Neural-network predictions for possibly hypothetical materials.

Q: What does ML-r²SCAN+rVV10 give for the neutral S vacancy (VS) in CdBeS2 (space group P212121) (sulfur-rich environment)?
A: The formation energy is 3.12 eV.

Q: What does ML-r2SCAN meta-GGA give for ReFe on amorphous HfO2 (remark: a learned potential made the glass; this method failed a lab check)?
A: The effective work function is 4.19 eV.